# Surrogate-model predictions for materials that may not exist (not first-principles results)

ML-DFT (r2SCAN) run on YMg5Ga2AgRu2 in P4/mmm, #123 finished: wavelength (dip in reflectance) = 469 nm
ML-DFT (r2SCAN) run on Mn10CrPtO16 in Cm, #8 finished: wavelength (dip in reflectance) = 573 nm
ML-DFT (r2SCAN) run on LaNiFSb in Pm finished: wavelength (dip in reflectance) = 504 nm
ML-DFT (r2SCAN) run on ordered Sr2Al1.5Ga4.5NiIr in P-3m1, #164 finished: wavelength (dip in reflectance) = 504 nm
ML-DFT (r2SCAN) run on IrBi2 in I-4m2, #119 finished: wavelength (dip in reflectance) = 552 nm
ML-DFT (r2SCAN) run on Pd2Al13 in I4/m, #87 finished: wavelength (dip in reflectance) = 545 nm
ML-DFT (r2SCAN) run on MoIr5Al4 in P4/mmm, #123 finished: wavelength (dip in reflectance) = 477 nm
ML-DFT (r2SCAN) run on Sc4PdPt3 in P4/mmm, #123 finished: wavelength (dip in reflectance) = 427 nm
ML-DFT (r2SCAN) run on Ca2Pt6GaB in R-3m, #166 finished: wavelength (dip in reflectance) = 639 nm
ML-DFT (r2SCAN) run on SrIr2GaGe in P4/nmm, #129 finished: wavelength (dip in reflectance) = 544 nm
ML-r2SCAN+rVV10 run on Nb2NiSe6 in C2/m finished: wavelength (dip in reflectance) = 544 nm
ML-DFT (r2SCAN) run on Cu2RuGa in F-43m finished: wavelength (dip in reflectance) = 468 nm